Within ML-r2SCAN with HSE06's shift, amorphous Hf0.68Al0.19Zn0.13O1.775 (remark: a learned potential made the glass; this method failed a lab check) is found to have an estimated Tauc gap of 5.40 eV.
Within ML-r2SCAN+rVV10 with HSE06 band edges, I-42m V3S(110) on P-4m2 Si3Ge(112) [diamond structure (110)], fit 3 (remark: this method failed a lab check) is found to have an electron barrier of 0.44 eV.
Within ML-HSE06 with spin-orbit coupling, Sn2AuPd2 in P-3m1, No. 164 is found to have an estimated band gap of 0.00 eV.
Within ML-DFT-r2SCAN, TcW in Fd-3m, No. 227 is found to have a plasma frequency of 7.66 eV.
amorphous Si78N22 oxide was studied in ML-r2SCAN+rVV10 (remark: a learned potential made the glass), where its density equals 2.47 g/cm³.
Within ML-r2SCAN+rVV10, the (11-20) face of CrAlLa3S7 in P63, No. 173 is found to have a surface energy of 0.90 J/m².
Within ML-r2SCAN+rVV10, amorphous Sn88Zn12 oxynitride with 56% N (remark: a learned potential made the glass) is found to have a formation energy of -0.77 eV/atom.
Li2Tl2GeTe4 in C222 was studied in ML-r2SCAN+rVV10, where its mean electron mass equals 0.38 electron masses.
a Mg3Ir/amorphous ZrO2 gate stack, interfacial oxygen 7 nm⁻² was studied in ML-DFT-r2SCAN (remark: a learned potential made the glass), where its unrelaxed work of separation equals 3.41 J/m².
Within ML-DFT-HSE06, a sodium interstitial in ordered K1.5Na0.5O in P-3, No. 147 (remark: further charges may be stable) is found to have a transition level above valence band (+1/0) of 3.32 eV.
NiY6Te5 in P-62m, No. 189 was studied in ML-DFT-r2SCAN, where its bulk modulus equals 61 GPa.
an amorphous SiO2/HfO2 stack with an oxide layer whose cations are 50% technetium and 50% bismuth was studied in ML-DFT-r2SCAN (remark: a learned potential made the glass; this method failed a lab check; the HfO2 is largely crystalline), where its threshold shift equals -0.443 V.